A fitted model's guesses for real and hypothetical materials

At the ML-HSE06 level, the MgAs2Cl2 (01-12) surface in P-3m1, #164 (from the bulk band edges) shows a VBM depth below vacuum of 5.51 eV.
At the ML-HSE06+SOC level, the Al0.875Ga0.125As0.9375Sb0.0625/Zn0.75Cd0.25S0.375Se0.625 heterojunction, (001) orientation, at the in-plane lattice constant of GaAs (remark: this method failed a lab check) shows a CBO (second layer − the first layer) of -0.40 eV.
According to ML-r²SCAN, quasi-harmonic to first order, NdOF (neodymium oxyfluoride) in R-3m, #166 has a r²SCAN orientation-averaged coefficient of linear thermal expansion at 300 K of 11.3 10⁻⁶/K.
According to ML-r²SCAN with HSE06 band edges, a F dopant on a Te site in Co2Ge3Te3 in R-3, #148 (remark: further charges may be stable) has a (0/+) donor level above the valence band of 0.75 eV.